Surrogate-model predictions

Task: estimate the ML-predicted r²SCAN+rVV10 result for AuCu3-type TmIn3(111)/orthorhombic K2S3(110) (remark: this method failed a lab check: work of separation).
Answer: work of separation 0.62 J/m²

Q: What does ML-predicted r²SCAN+rVV10 give for trigonal Ta2C(0001)/orthorhombic Cu2GeTe3(121)?
A: The work of separation is 2.94 J/m².

Q: What does ML-predicted r²SCAN+rVV10 give for Fm-3m NdS(100) on P42/mnm ZnSb2O6(100) (remark: this method failed a lab check: work of separation)?
A: The work of separation is 2.55 J/m².

Task: estimate the ML-predicted r²SCAN+rVV10 result for orthorhombic CaTi2O4(021)/orthorhombic BaAg2(011).
Answer: work of separation 1.68 J/m²